Cs₂Tl₄Te₃Se₉ (C2/c, #15); ML-r2SCAN+rVV10; average sound velocity 1.41 km/s
K₆IrF₁₂ (R3̄, #148); ML-r2SCAN meta-GGA; average sound velocity 2.07 km/s
TiCoGa (I4mm, #107); ML-r2SCAN meta-GGA; average sound velocity 3.60 km/s
Ba₂La₃Ga₂ (C2/m, #12); ML-r2SCAN meta-GGA; average sound velocity 1.65 km/s